Neural-network predictions for possibly hypothetical materials (not first-principles results).

When a tetragonal MoO<sub>2</sub> (100)/AlP (110) stack is calculated with ML-r2SCAN+rVV10 with HSE06 band edges (remark: this method failed a lab check), the Schottky barrier height for electrons is 1.11 eV.
We ran ML-r2SCAN+rVV10 with HSE06 band edges on a Na (110)/FeAs<sub>2</sub> (001) stack, coincidence cell 3 (remark: this method failed a lab check) and found that its Schottky barrier height for electrons is 0.90 eV.
When a CrO<sub>2</sub> (110)/LiI (100) stack is calculated with ML-r2SCAN+rVV10 with HSE06 band edges (remark: this method failed a lab check), the Schottky barrier height for electrons is 4.41 eV.
When an Ir (110)/SrTa<sub>2</sub>O<sub>6</sub> (100) stack is calculated with ML-r2SCAN+rVV10 with HSE06 band edges (remark: this method failed a lab check), the Schottky barrier height for electrons is 0.99 eV.
When a ScNi<sub>2</sub> (110)/Ta<sub>2</sub>O<sub>5</sub> (001) stack is calculated with ML-r2SCAN+rVV10 with HSE06 band edges (remark: this method failed a lab check), the Schottky barrier height for electrons is 0.49 eV.
We ran ML-r2SCAN+rVV10 with HSE06 band edges on Fm-3m TaC(100) on Cmcm BaPdS2(110) (remark: this method failed a lab check) and found that its Schottky barrier height for electrons is 0.09 eV.
We ran ML-r2SCAN+rVV10 with HSE06 band edges on a CoAl (110)/KHgF<sub>3</sub> (110) stack (remark: this method failed a lab check) and found that its Schottky barrier height for electrons is 0.18 eV.
We ran ML-r2SCAN+rVV10 with HSE06 band edges on P-3m1 Sc2C(10-10) on Pca21 HfO2(210) (remark: this method failed a lab check) and found that its Schottky barrier height for electrons is 1.14 eV.
We ran ML-r2SCAN+rVV10 with HSE06 band edges on Fm-3m Cu(111) on P21/c LaTaO4(001) (remark: this method failed a lab check) and found that its Schottky barrier height for electrons is 1.42 eV.
We ran ML-r2SCAN+rVV10 with HSE06 band edges on a SrPd<sub>2</sub> (100)/AlGaN<sub>2</sub> (010) [wurtzite (10-10)] stack (remark: this method failed a lab check) and found that its Schottky barrier height for electrons is 2.40 eV.
We ran ML-r2SCAN+rVV10 with HSE06 band edges on a NbIr<sub>3</sub> (110)/Se (10-10) stack (remark: this method failed a lab check) and found that its Schottky barrier height for electrons is 1.04 eV.
We ran ML-r2SCAN+rVV10 with HSE06 band edges on P-6m2 WN(10-12) on P43212 Cu2S(101) (remark: this method failed a lab check) and found that its Schottky barrier height for electrons is 0.62 eV.
We ran ML-r2SCAN+rVV10 with HSE06 band edges on P6/mmm MgB2(0001) on I-42d CuGaSe2(103) (remark: this method failed a lab check) and found that its Schottky barrier height for electrons is 0.49 eV.
We ran ML-r2SCAN+rVV10 with HSE06 band edges on a NiAl (111)/AlGaAs<sub>2</sub> (100) [zincblende (110)] stack (remark: this method failed a lab check) and found that its Schottky barrier height for electrons is 0.91 eV.
We ran ML-r2SCAN+rVV10 with HSE06 band edges on a Ni<sub>3</sub>S<sub>2</sub> (01-12)/CdZnTe<sub>2</sub> (100) [zincblende (110)] stack (remark: this method failed a lab check) and found that its Schottky barrier height for electrons is 0.81 eV.
When a BaMoO<sub>3</sub> (100)/AgInSe<sub>2</sub> (110) stack is calculated with ML-r2SCAN+rVV10 with HSE06 band edges (remark: this method failed a lab check), the Schottky barrier height for electrons is -0.10 eV.
When P4/mmm TiAl(101) on R-3m RbLaO2(10-14) is calculated with ML-r2SCAN+rVV10 with HSE06 band edges (remark: this method failed a lab check), the Schottky barrier height for electrons is 1.04 eV.
When a Cu (110)/GdTaO<sub>4</sub> (010) stack is calculated with ML-r2SCAN+rVV10 with HSE06 band edges (remark: this method failed a lab check; 4f levels left out), the Schottky barrier height for electrons is 0.86 eV.
When a ZrTe (10-10)/GaSb (111)A stack is calculated with ML-r2SCAN+rVV10 with HSE06 band edges (remark: this method failed a lab check), the Schottky barrier height for electrons is 0.67 eV.
When a Nb (100)/PbS (100) stack is calculated with ML-r2SCAN+rVV10 with HSE06 band edges (remark: this method failed a lab check), the Schottky barrier height for electrons is 0.09 eV.
We ran ML-r2SCAN+rVV10 with HSE06 band edges on a TiAl<sub>3</sub> (001)/Ag<sub>2</sub>ZnSiS<sub>4</sub> (010) stack (remark: this method failed a lab check) and found that its Schottky barrier height for electrons is 1.06 eV.
When Fm-3m Al(100) on C2/c YNbO4(010) is calculated with ML-r2SCAN+rVV10 with HSE06 band edges (remark: this method failed a lab check), the Schottky barrier height for electrons is 0.40 eV.
When a Ti<sub>2</sub>GaN (0001)/rhombohedral LaAlO<sub>3</sub> (10-14) stack is calculated with ML-r2SCAN+rVV10 with HSE06 band edges (remark: this method failed a lab check), the Schottky barrier height for electrons is 0.83 eV.
When an Ag (110)/GeSe (001) stack, coincidence cell 4 is calculated with ML-r2SCAN+rVV10 with HSE06 band edges (remark: this method failed a lab check), the Schottky barrier height for electrons is 0.86 eV.